Surrogate-model predictions

With surrogate HSE06, we obtain for a pair made of a substitutional B atom and an interstitial N atom in C (Fd-3m, no. 227) a complex binding energy (isolated defects minus complex) for B_C′ + N_i• ⇌ (B_C–N_i)× of 2.01 eV.